{"formula": "PuK2Cl6", "sg": "C222, No. 21", "xc": "ML-r2SCAN+U", "magnetisation μ0M [T]": 0.166}
{"formula": "Sn4Se3S", "sg": "P2/m, No. 10", "case": "antisite sulfur on the tin sublattice, defect formation energy minimized over growth conditions", "xc": "ML-r2SCAN+rVV10 with HSE06 band edges", "remark": "further charges may be stable", "formation energy in the +2 charge state with the Fermi level at the valence band maximum [eV]": 2.21}
{"formula": "HfMg5", "sg": "Cmmm", "xc": "ML-r2SCAN", "ε′(633 nm)": -7.3}
{"formula": "CuYSrSe2S", "sg": "Cmcm, No. 63", "xc": "ML-r2SCAN and r2SCAN+rVV10", "birefringence magnitude": 0.121}
{"formula": "Sr(OH)Cl", "sg": "P63mc", "xc": "ML-r2SCAN", "energy separation between the two highest valence bands [eV]": 0.000}
{"formula": "Bi3AlSe4", "sg": "P4/mmm, No. 123", "xc": "ML-r2SCAN+rVV10", "energy of the lowest-lying plasmon [eV]": 14.0}
{"formula": "Ba2Ge6AgAl", "sg": "P42/mmc, No. 131", "xc": "ML-r2SCAN", "formation energy per atom including spin-orbit coupling [eV/atom]": -0.30}
{"formula": "Ba12Sr3Mg", "sg": "P4/mmm", "xc": "ML-r2SCAN", "remark": "probably metallic, and in good metals electrons carry most of the heat", "minimum lattice thermal conductivity [W/(m·K)]": 0.200}